Surrogate-model predictions

phosphorus(010) with a lead bromide (101) overlayer was studied in surrogate r2SCAN+rVV10, where its ideal work of separation (W_sep) equals 0.2 J m-2. Within surrogate r2SCAN+rVV10, calcium titanate (010) with a β-Co(100) overlayer (remark: this method failed a lab check: work of separation) is found to have an ideal work of separation (W_sep) of 1.8 J m-2. P63/mmc Re(10-10) on P4/mmm MnPt(110) was studied in surrogate r2SCAN+rVV10, where its ideal work of separation (W_sep) equals 4.2 J m-2. magnesium titanate (01-12) with a NbGa3(112) overlayer was studied in surrogate r2SCAN+rVV10 (remark: this method failed a lab check: work of separation), where its ideal work of separation (W_sep) equals 1.6 J m-2. ZrRu(100) with a dizirconium silicide (001) overlayer was studied in surrogate r2SCAN+rVV10, where its ideal work of separation (W_sep) equals 5.5 J m-2. Within surrogate r2SCAN+rVV10, Ca4As2O(001) with a cadmium diarsenide (110) overlayer is found to have an ideal work of separation (W_sep) of 1.1 J m-2. Within surrogate r2SCAN+rVV10, molybdenum phosphide (10-10) with a niobium arsenide (001) overlayer is found to have an ideal work of separation (W_sep) of 3.7 J m-2. Within surrogate r2SCAN+rVV10, KInTe2(100) with a RbNdS2(0001) overlayer is found to have an ideal work of separation (W_sep) of 0.3 J m-2.